Formula	Symmetry	System	Method	Result
monoclinic SnHfO4	P2/m	300 K	ML-r2SCAN+rVV10	isochoric heat capacity 2.6 MJ/(m³ K)
orthorhombic Ir2CoCr	Cmcm	-	ML-r2SCAN	transverse sound speed 2.9 km/s
tetragonal W3Si	P42/n	-	ML-r2SCAN	cohesive energy 7.2 eV/atom
trigonal IrVP2	P-31m	-	ML-r2SCAN	lead of parallel spins over the best other order -10 meV per magnetic atom